Surrogate-model predictions for materials that may not exist (not simulated directly):

formula, space group, system, method, remark, result
LiAgAs6H4O18, P1, "(100) surface, from the bulk band edges", ML-r²SCAN, -, IP 6.55 eV
Mg8Pd2Cu, Immm, -, ML-r²SCAN, -, plasma energy ħω_p 6.01 eV
YInFeHO5, Pmn21, -, ML-HSE, -, estimated bandgap 3.41 eV
BaPbSiS4, P21/m, Nb on Si's site, ML-HSE, further charges may be stable, charge-state transition level (+1/0) referenced to the VBM 1.95 eV
Sc6NpO12, R-3, -, ML-r2SCAN+U, -, formation energy -3.75 eV/atom
"cubic K2Se(111)/tetragonal SnO2(100) heterojunction, coincidence cell 3", -, -, ML-r2SCAN+rVV10 with HSE06 band edges, -, valence band offset (K2Se relative to SnO2) 3.05 eV
IrGa/Ge(100) metal-semiconductor junction, -, -, ML-r2SCAN with HSE06 band edges, this method failed a lab check, Schottky barrier height for electrons 0.61 eV
Mg3Hg3Se2Cl8(110), C2/c, -, ML-r2SCAN+rVV10, -, γ_surf 0.32 J/m2
"crystalline NbAlC2 deposited on HfO2, with 4.5 O/nm² at the interface", -, -, ML-r²SCAN, a learned potential made the glass; this method failed a lab check, effective work function (EWF) 3.81 eV
a-B69H8N7Si16 (2.615 g/cm3), -, -, ML-r2SCAN+rVV10, a learned potential made the glass, Young's modulus 286 GPa
Mg5Pt8Sn3, R-3m, -, ML-r²SCAN, -, estimated bandgap 0.00 eV
NbIr3/AlGaN2(000-1) metal-semiconductor junction, -, -, ML-r2SCAN with HSE06 band edges, this method failed a lab check, Schottky barrier height for electrons 2.08 eV
CsRbGeCl6, F-43m, -, ML-r2SCAN+rVV10, without LO-TO splitting, highest Γ-point phonon frequency 329 1/cm
cubic KMgF3(110)/tetragonal CuGaS2(101), -, -, ML-r2SCAN+rVV10, this method failed a lab check, separation work 0.58 J/m2
MnFeIr6, P4/mmm, -, ML-r²SCAN, -, plasma energy ħω_p 4.97 eV
a-SiO2-TiO2 (molar ratio 69:31), -, -, ML-r²SCAN, a learned potential made the glass, static dielectric constant 6.24
Y3Al5O12 (yttrium aluminium garnet), R-3m, -, ML-r²SCAN, -, electron effective mass 0.85 mₑ
interface of LaAlO3 with NaTa0.5Sb0.5O3 on a (001) SrTiO3 substrate, -, -, an ML model of a dielectric-dependent hybrid with spin–orbit coupling, this method failed a lab check, conduction band offset (NaTa0.5Sb0.5O3 relative to LaAlO3) -0.58 eV
C12H9Br2IN2Zn, P21/c, -, ML-r2SCAN+rVV10, -, electron effective mass 7.2 mₑ
HoMn2Si2(111), I4/mmm, -, "ML-BEEF-vdW, on RPBE's structures", -, adsorption energy ΔE_ads of OH calculated with the BEEF-vdW functional -1.41 eV
interface of Al0.1875Ga0.8125Sb with GaAs0.875Sb0.125 on a (110) GaAs substrate, -, -, ML-HSE06 with spin–orbit coupling, this method failed a lab check, valence band offset (Al0.1875Ga0.8125Sb relative to GaAs0.875Sb0.125) 0.88 eV
LaF3, P63/mmc, -, ML-r²SCAN, -, mh* 2.73 mₑ
YOF (yttrium oxide fluoride), P4/nmm, point defect N_O, ML-HSE, further charges may be stable, acceptor ionization energy (0/-1) 2.25 eV
Sr3Te2O(010), Cc, -, ML-r2SCAN+rVV10, -, IP 4.26 eV